Estimated by a model fitted to DFT

Hf(0001) on fluorite-structured CoSi$_2$(111) by surrogate r2SCAN+rVV10 (remark: this method has passed no lab check, and failed one on pairs that react) → work of separation 4.18 J/m²
tetragonal TiGa$_3$(001) on top of rhombohedral PtCoO$_2$(0001) by surrogate r2SCAN+rVV10 → work of separation 5.78 J/m²
R3c BiAlO3(11-20) on Ia-3 Dy2O3(110) by surrogate r2SCAN+rVV10 → work of separation 2.18 J/m²
cubic CrN(100) on top of cubic ZnFe$_2$O$_4$(100) by surrogate r2SCAN+rVV10 → work of separation 2.09 J/m²
monoclinic PbTi$_3$O$_7$(100) on top of cubic BeSe(110) by surrogate r2SCAN+rVV10 → work of separation 0.36 J/m²
hexagonal TaSi$_2$(10$\bar{1}$0) on top of cubic Ba$_2$MgWO$_6$(110) by surrogate r2SCAN+rVV10 (remark: this method failed a lab check: work of separation) → work of separation 1.94 J/m²
P63mc MoN(11-20) on I41/amd YSi2(103) by surrogate r2SCAN+rVV10 → work of separation 2.53 J/m²
orthorhombic Sb$_2$Se$_3$(101) on top of tetragonal AgInS$_2$(110) by surrogate r2SCAN+rVV10 → work of separation 0.34 J/m²
P63/mmc Ti(0001) on R3m NiS(11-20) by surrogate r2SCAN+rVV10 → work of separation 4.22 J/m²
Fm-3m Ni(110) on R-3c GaF3(10-14) by surrogate r2SCAN+rVV10 (remark: this method failed a lab check: work of separation) → work of separation 1.15 J/m²
tetragonal Ir$_3$Si(001) on top of W(110) (Pm$\bar{3}$n) by surrogate r2SCAN+rVV10 → work of separation 6.02 J/m²
tetragonal NbAs(001) on top of orthorhombic NiSi(001) by surrogate r2SCAN+rVV10 → work of separation 4.27 J/m²
cubic RuSi(100) on top of trigonal Pr$_2$O$_2$S(0001) by surrogate r2SCAN+rVV10 → work of separation 1.55 J/m²
tetragonal NbAs(103) on top of cubic Si(111) by surrogate r2SCAN+rVV10 (remark: this method failed a lab check: work of separation) → work of separation 2.04 J/m²
trigonal SrZn$_2$As$_2$(10$\bar{1}$1) on top of cubic Y$_3$Al$_5$O$_{12}$(110) by surrogate r2SCAN+rVV10 → work of separation 1.27 J/m²
cubic HfRu(110) on top of hexagonal Ru$_7$B$_3$(11$\bar{2}$0) by surrogate r2SCAN+rVV10 → work of separation 5.19 J/m²
hexagonal Cr$_2$AlC(10$\bar{1}$0) on top of cubic Ir$_3$Ge$_7$(110) by surrogate r2SCAN+rVV10 → work of separation 2.53 J/m²
tetragonal CoPt(100) on top of cubic La$_2$Hf$_2$O$_7$(110) by surrogate r2SCAN+rVV10 (remark: this method failed a lab check: work of separation) → work of separation 1.27 J/m²
tetragonal Ni$_2$B(110) on top of hexagonal NiAs(10$\bar{1}$0) by surrogate r2SCAN+rVV10 → work of separation 3.16 J/m²
cubic Th(111) on top of cubic TiTc(100) by surrogate r2SCAN+rVV10 → work of separation 4.64 J/m²
I-42d CuInSe2(110) on F-43m YNiBi(110) by surrogate r2SCAN+rVV10 → work of separation 1.36 J/m²
Ce(111) on ζ-Fe2N-structured W$_2$C(111) by surrogate r2SCAN+rVV10 (remark: this method has passed no lab check, and failed one on pairs that react) → work of separation 3.69 J/m²
Cmc21 MoP2(010) on P63/mmc Ta2GaC(0001) by surrogate r2SCAN+rVV10 → work of separation 3.51 J/m²
hexagonal LaGa$_2$(0001) on top of cubic Ag(111) by surrogate r2SCAN+rVV10 → work of separation 2.03 J/m²
Pm-3n Nb3Sn(100) on P21/c La2Si2O7(011) by surrogate r2SCAN+rVV10 (remark: this method failed a lab check: work of separation) → work of separation 1.5 J/m²
cubic ScNi$_2$(110) on top of rhombohedral Mo$_3$Te$_4$(10$\bar{1}$1) by surrogate r2SCAN+rVV10 → work of separation 2.34 J/m²
tetragonal Mo$_2$N(101) on top of tetragonal InGaSb$_2$(100) [zincblende (110)] by surrogate r2SCAN+rVV10 (remark: this method failed a lab check: work of separation) → work of separation 2.96 J/m²
P63/mmc Co(0001) on R-3m NaRhO2(10-14) by surrogate r2SCAN+rVV10 (remark: this method failed a lab check: work of separation) → work of separation 1.9 J/m²
cubic NdCd(110) on top of hexagonal AuSn(10$\bar{1}$1) by surrogate r2SCAN+rVV10 → work of separation 2.12 J/m²
Pm-3m LaSn3(100) on P6/mmm ZrB2(10-11) by surrogate r2SCAN+rVV10 → work of separation 2.11 J/m²
Pnma PtGe(001) on P-3m1 SrMg2N2(0001) by surrogate r2SCAN+rVV10 (remark: this method failed a lab check: work of separation) → work of separation 1.69 J/m²
Fm-3m Cu(100) on Pca21 ZrO2(110) by surrogate r2SCAN+rVV10 (remark: this method failed a lab check: work of separation) → work of separation 1.5 J/m²